Rough figures, taken from calculations and perturbed at random

Formula  Symmetry  System  Theory  Remark  Result
low quartz (silica)  -  hafnium replacing silicon neighboring nitrogen replacing oxygen  approximate HSE06 hybrid DFT  the host may rearrange around Hf_Si–N_O(+4); Hf_Si–N_O(+4) may not be converged  pairing energy (> 0 is attractive) for (Hf_Si-N_O)^{4+} formed from Hf_Si^{0} + N_O^{+} + 3 h⁺ 1.75 eV
BAs  F-43m  Ag migration by the interstitial mechanism, zinc-blende, charge +1  approximate HSE06 hybrid DFT  -  three-dimensional migration energy 1.54 eV
m-hafnium oxide  -  aluminum replacing hafnium neighboring calcium replacing hafnium  approximate HSE06 hybrid DFT  the host may rearrange around Al_Hf–Ca_Hf(-1); the host may rearrange around Ca_Hf(0)  pairing energy (> 0 is attractive) for (Al_Hf-Ca_Hf)^{-} formed from Al_Hf^{-} + Ca_Hf^{0} 1.38 eV
cubic scandium oxide  -  fluorine replacing oxygen neighboring nitrogen replacing oxygen  approximate HSE06 hybrid DFT  -  E(-/0) - E_VBM 5.13 eV
wurtzite GaN  P63mc  F on N's site next to Sn on Ga's site  approximate HSE06 hybrid DFT  -  pairing energy (> 0 is attractive) for neutral defects 1.54 eV
β-Ga2O3  C2/m  Fe on Ga's site next to Si on Ga's site  approximate HSE06 hybrid DFT  -  E(+/2+) - E_VBM 0.59 eV
GeO2  P3121  Ga migration by the interstitial mechanism, α-quartz, charge +1  approximate r2SCAN meta-GGA  The lowest form's or the saddle's largest moves, in the smaller cell and then in HSE06, add up to over 0.8 Å, so HSE06's value is less sure  migration barrier along [0 0 1] 1.41 eV
cubic diamond (carbon)  -  aluminum–vacancy pair  approximate HSE06 hybrid DFT  -  E_CBM - E(2-/-) 2.32 eV
2H-molybdenum disulfide  P63/mmc  rhenium replacing molybdenum neighboring selenium replacing sulfur  approximate HSE06 hybrid DFT  the donor level of Re_Mo is probably too deep  pairing energy (> 0 is attractive) for (Re_Mo-Se_S)^{-} formed from Re_Mo^{0} + Se_S^{0} + e⁻ -0.18 eV
monoclinic zirconia  -  magnesium replacing zirconium neighboring yttrium replacing zirconium  approximate HSE06 hybrid DFT  the host may rearrange around Mg_Zr–Y_Zr(+1); the host may rearrange around Mg_Zr(+1)  pairing energy (> 0 is attractive) for (Mg_Zr-Y_Zr)^{+} formed from Mg_Zr^{+} + Y_Zr^{0} 0.94 eV
boron nitride (BN)  F-43m  oxygen replacing nitrogen neighboring a boron vacancy  approximate HSE06 hybrid DFT  -  pairing energy (> 0 is attractive) for (O_N-V_B)^{-} formed from O_N^{+} + V_B^{2-} 4.03 eV
θ-alumina  C2/m  gallium replacing aluminum neighboring gallium replacing aluminum  approximate HSE06 hybrid DFT  -  pairing energy (> 0 is attractive) for neutral defects 0.2 eV